A fitted model's guesses (not simulated directly).

We ran ML-DFT-HSE06 on BiMg$_3$Al$_5$Te$_9$ [P1, #1] and found that its estimated band gap is 2.5 eV.
When Mo$_4$SiO$_8$ [F-43m, #216] is calculated with ML-GW (G0W0 from r2SCAN), the estimated band gap is 1.7 eV.
We ran ML-DFT-HSE06 on AlIn$_{12}$P$_{18}$Se$_3$N$_{37}$ [P-43m, #215] and found that its estimated band gap is 2.3 eV.
We ran ML-DFT-HSE06 on C$_{22}$H$_{40}$N$_{10}$O$_8$ [P-1, #2] and found that its estimated band gap is 4.7 eV.
When LaYV$_2$O$_8$ [Pnma, #62] is calculated with ML-DD-r2SCANH with spin-orbit coupling, the estimated band gap is 5.9 eV.
When Rb$_3$Gd$_3$SnO$_8$ [R-3m, #166] is calculated with ML-DFT-HSE06, the estimated band gap is 4.1 eV.
When GePb$_2$W$_2$S$_7$ [R-3m, #166] is calculated with ML-DFT-HSE06, the estimated band gap is 0.9 eV.
We ran ML-DFT-HSE06 on Li2GdYF8 [I-4] and found that its estimated band gap is 9.6 eV.
When Bi2CoTiO6 [R3] is calculated with ML-DFT-HSE06, the estimated band gap is 3.4 eV.
We ran ML-DFT-HSE06 on SrC2 [I4/mmm] and found that its estimated band gap is 3.1 eV.
When ordered Hg$_{0.5}$Cd$_{0.5}$Te [Pmn2$_1$, #31] is calculated with ML-GW (G0W0 from r2SCAN), the estimated band gap is 0.7 eV.
When KW6Te8 [R-3] is calculated with ML-DFT-HSE06, the estimated band gap is 0.0 eV.
We ran ML-DFT-HSE06 on Rb$_2$Ag$_2$MgBr$_6$ [C2/m, #12] and found that its estimated band gap is 3.5 eV.
When PtSe [Pnma, #62] is calculated with ML-DFT-HSE06, the estimated band gap is 0.1 eV.
When C$_{12}$H$_{23}$InS$_4$ [Cc, #9] is calculated with ML-DFT-HSE06, the estimated band gap is 4.4 eV.
When ordered K$_{4.5}$Na$_{1.5}$Sc$_3$InBr$_4$Cl$_{12}$ [C2/c, #15] is calculated with ML-DFT-HSE06, the estimated band gap is 3.6 eV.